Estimates, from a fitted model

# ML-estimated volume resistivity [μΩ cm]; ML-estimated linear thermal expansion coefficient [10⁻⁶/K]; ML-estimated average atomic volume [Å³]; ML-estimated compression modulus [GPa]; ML-estimated elastic modulus [GPa]
Hf6RuAs2 [P-62m] = 110 8.8 19.2 147 197